Surrogate-model predictions

cubic diamond (C), O at a substitutional site neighboring Zn at a substitutional site (O_{C}–Zn_{C}); ML-estimated HSE06 (remark: shallow levels aren't counted); (−1/−2) thermodynamic transition level above the valence band edge 4.1 eV
2H-AlN, substitutional Sr impurity at the Al site neighboring a N self-interstitial (Sr_{Al}–N_{i}); ML-estimated HSE06 (remark: shallow levels aren't counted); (+1/0) thermodynamic transition level above the valence band edge 1.33 eV
bixbyite Sc2O3 (Ia-3, cubic), vacancy-assisted diffusion of substitutional Mn on Sc sites, q=-4; ML-r2SCAN; migration barrier 2.33 eV
theta-Al2O3, substitutional Na impurity at the Al site neighboring a substitutional Nb impurity at the Al site (Na_{Al}–Nb_{Al}); ML-HSE06; binding energy Eb ((Na_{Al}–Nb_{Al})^{0} from Na_{Al}^{-2} + Nb_{Al}^{+2}, positive = bound) 2.22 eV
baddeleyite-type HfO2, substitutional N impurity at the O site neighboring N in an interstitial position (N_{O}–N_{i}); ML-estimated HSE06 (remark: shallow levels aren't counted); (+4/+2) thermodynamic transition level above the valence band edge 1.02 eV
zinc blende AlAs (F-43m, cubic), substitutional Fe impurity at the Al site neighboring Cr in an interstitial position (Fe_{Al}–Cr_{i}); estimated HSE06 (remark: shallow levels aren't counted); (+1/0) thermodynamic transition level above the valence band edge 0.87 eV
4H-SiC (P6_3mc, hexagonal), vacancy-assisted diffusion of substitutional N on C sites, q=-2; ML-r2SCAN; migration barrier 3.74 eV
monoclinic ZrO2 (P2_1/c, monoclinic), diffusion of interstitial W, q=+3; surrogate r2SCAN; migration barrier 2.66 eV
α-GaN, substitutional W impurity at the Ga site neighboring Mn in an interstitial position (W_{Ga}–Mn_{i}); ML-HSE06; binding energy Eb ((W_{Ga}–Mn_{i})^{+3} from W_{Ga}^{+2} + Mn_{i}^{+1}, positive = bound) -0.41 eV
argutite (GeO2), substitutional Ga impurity at the Ge site neighboring a substitutional Ga impurity at the Ge site (Ga_{Ge}–Ga_{Ge}); ML-estimated HSE06 (remark: shallow levels aren't counted); (−1/−2) thermodynamic transition level above the valence band edge 0.9 eV
β-Si3N4 (P6_3/m, hexagonal), substitutional Ba impurity at the Si site neighboring a substitutional C impurity at the Si site (Ba_{Si}–C_{Si}); ML-predicted HSE06 (remark: shallow levels aren't counted); (0/−1) thermodynamic transition level above the valence band edge 1.97 eV
zinc-blende GaAs (F-43m), C on As's site next to F on As's site; ML-predicted HSE06; binding energy Eb ((C_{As}–F_{As})^{+1} from C_{As}^{-1} + F_{As}^{+2}, positive = bound) 0.63 eV
rock salt ZrN (Fm-3m, cubic), vacancy-assisted diffusion of substitutional Hf on Zr sites; ML-r2SCAN; migration barrier 4.3 eV
rhombohedral perovskite LaAlO3, Al vacancy neighboring Mn in an interstitial position (V_{Al}–Mn_{i}); surrogate HSE06; binding energy Eb ((V_{Al}–Mn_{i})^{0} from V_{Al}^{-3} + Mn_{i}^{+3}, positive = bound) 3.82 eV
diamond-cubic Si (Fd-3m, cubic), diffusion of interstitial Zr, q=+2; ML-predicted r2SCAN; migration barrier 1.83 eV
2H-MoS2 (P63/mmc), N on S's site next to a vacancy of Mo; estimated HSE06; binding energy Eb ((N_{S}–V_{Mo})^{-2} from N_{S}^{-1} + V_{Mo}^{-1}, positive = bound) -0.14 eV